Properties predicted by machine learning for possibly hypothetical materials:

Calculations on Cu3NbSe4(100) with a ThSe(100) overlayer with ML-r2SCAN+rVV10 with HSE06 band edges (remark: this method failed a lab check) yield an electron barrier of 0.42 eV.

With ML-r2SCAN+rVV10 with HSE06 band edges, we obtain for Pnma IrGe(011) on I-43m Li3NbO4(110) (remark: this method failed a lab check) an electron barrier of 1.55 eV.

Calculations on Ba3P2O8(01-15) with a ThTe(110) overlayer with ML-r2SCAN+rVV10 with HSE06 band edges (remark: this method failed a lab check) yield an electron barrier of 1.57 eV.

Calculations on Fd-3m PrMg2(110) on F-43m BeSe(100) with ML-r2SCAN+rVV10 with HSE06 band edges (remark: this method failed a lab check; 4f levels left out) yield an electron barrier of 1.24 eV.

Calculations on perovskite CaSnO3(100) with a PdCu3(100) overlayer with ML-r2SCAN+rVV10 with HSE06 band edges (remark: this method failed a lab check) yield an electron barrier of 0.76 eV.

Calculations on Rb2O(110) with a Cu3Al(100) overlayer, coincidence cell 2 with ML-r2SCAN+rVV10 with HSE06 band edges (remark: this method failed a lab check) yield an electron barrier of 0.94 eV.

With ML-r2SCAN+rVV10 with HSE06 band edges, we obtain for 4H SiC(10-10) with a Nb5Se4(110) overlayer (remark: this method failed a lab check) an electron barrier of 1.66 eV.

Calculations on ZnTe(110) with a Fe(110) overlayer with ML-r2SCAN+rVV10 with HSE06 band edges (remark: this method failed a lab check) yield an electron barrier of 0.71 eV.

Calculations on LaGaO3(001) with an In(001) overlayer, coincidence cell 2 with ML-r2SCAN+rVV10 with HSE06 band edges (remark: this method failed a lab check) yield an electron barrier of 1.66 eV.

Calculations on cubic LaAlO3(110) with a Ti2O(01-11) overlayer with ML-r2SCAN+rVV10 with HSE06 band edges (remark: this method failed a lab check) yield an electron barrier of 0.43 eV.

Calculations on TiO2(100) [P42/mnm] with a LaH2(110) overlayer with ML-r2SCAN+rVV10 with HSE06 band edges (remark: this method failed a lab check) yield an electron barrier of 0.43 eV.

With ML-r2SCAN+rVV10 with HSE06 band edges, we obtain for BaGeF6(11-20) with a Ho(10-10) overlayer (remark: this method failed a lab check; 4f levels left out) an electron barrier of 0.94 eV.

Calculations on PbS(110) with a Dy(0001) overlayer with ML-r2SCAN+rVV10 with HSE06 band edges (remark: this method failed a lab check; 4f levels left out) yield an electron barrier of -0.10 eV.

With ML-r2SCAN+rVV10 with HSE06 band edges, we obtain for AlN(10-10) with a Sr2Ru3O10(100) overlayer, coincidence cell 2 (remark: this method failed a lab check) an electron barrier of 4.04 eV.

Calculations on Y2SiO5(10-1) with a TiSi(110) overlayer with ML-r2SCAN+rVV10 with HSE06 band edges (remark: this method failed a lab check) yield an electron barrier of 2.01 eV.

Calculations on LaBr3(10-11) with a HfB2(10-11) overlayer with ML-r2SCAN+rVV10 with HSE06 band edges (remark: this method failed a lab check) yield an electron barrier of 1.36 eV.